# Output of a DFT surrogate for real and hypothetical materials

The (201) facet of Cu1 K1 P1 in P4/nmm, #129 was studied in ML-RPBE, where its N adsorption energy (RPBE) equals 0.8 eV.
Within an ML model of the study of adsorption in HSE06 (starting from r2SCAN's structures), the (001) surface of La4PtPTe2 in P2/m is found to have a CO adsorption energy (HSE06) of -1.4 eV.